Estimates, from a fitted model

# ML-estimated mean atomic volume [Å³]
FeNi₃Si: 11.18
CsTlF₄: 19.15
Ca₉MnP₇RbSe₂₈ (R3c): 26.8
Hf₆SbBr₁₄: 28.4
SiTiAl2: 15.05
K₃TeO₂F₅: 16.61
Te₂CuH₁₆N₈F₁₀ (P2₁/c): 10.43
Zr6CoP2: 18.70
RbHf3Mn3F20: 15.53
TeO4: 13.43
EuZnNiH₄: 10.67
CsP2Cl3O13: 16.15
CeAl₂₀Ca₂: 18.98
skutterudite-type FeAs₃: 16.78
Sc4Ru2N: 16.57
SSb: 25.5